Properties predicted by machine learning for known or invented materials (not simulated directly):

## Zn2Ta3Zr12N4 (space group Cm)
ML-r2SCAN results
bulk modulus K: 148 GPa

## Sr2GeSe2S2 (space group Ama2)
ML-r²SCAN+rVV10 results
remark: without LO-TO splitting
maximum zone-center phonon frequency (no LO-TO splitting): 371 cm-1

## Ga4K5Sb4PO17 (space group P6_3/m)
ML-r2SCAN results
conduction-band effective mass: 0.5 m_e

## NaTbBaS3 (space group P1)
ML-r²SCAN and r²SCAN+rVV10 results
optical dielectric constant: 4.9

## BaNiIr2 (space group Im-3)
ML-r2SCAN results
free-carrier plasma frequency: 2.7 eV

## β-Al1.5In0.25Ga0.25O3/β-Al0.5In0.25Ga1.25O3, pseudomorphic on β-Ga2O3(001)
an ML model of a dielectric-dependent hybrid+SOC results
remark: this method failed a lab check
conduction band offset ΔE_c (positive if lower in β-Al1.5In0.25Ga0.25O3): -0.7 eV

## YO2 (space group C2/m), neutral missing yttrium atom, Y-rich
ML-r2SCAN results
defect formation enthalpy ΔH_f: 13.9 eV

## Os2Se3O (space group P-6m2), O–Se exchange defect, charge: 0
ML-r²SCAN+rVV10 results
E_f (close antisite pair): 2.0 eV

## Mg2SiAsPo2 (space group P-4m2)
ML-r2SCAN results
bulk modulus K: 37 GPa

## Fm-3m ScS (100) on R-3c AlF3 (01-12)
ML-r²SCAN+rVV10 results
remark: this method failed a lab check
ideal work of separation: 0.5 J m-2

## P-4m2 AlInAs2 (112) [zincblende (110)] contacted by Fm-3m ZrN (100)
ML-r²SCAN+rVV10 with HSE06 band edges results
remark: this method failed a lab check
Schottky barrier Φ_n: 0.8 eV

## Ag3ZnLi3O4 (space group P6_3mc)
ML-r2SCAN results
effective hole mass: 2.4 m_e

## HfMo2 on CdSe(10-10)
ML-r2SCAN results
specific interfacial energy: 0.5 J m-2

## Ba2In2O5 (space group Pnma), at 300 K
ML-r2SCAN results
lattice thermal conductivity without isotope scattering: 2.1 W/mK

## RhAs on top of AlGaN2 (10-10)
ML-r²SCAN with HSE06 band edges results
remark: this method failed a lab check
Schottky barrier Φ_n: 2.0 eV

## HgGa4P4Se (space group R3m), Si on P's site
ML-r²SCAN with HSE06 band edges results
remark: further charges may be stable
(0/-) defect level above the top of the valence band: 0.1 eV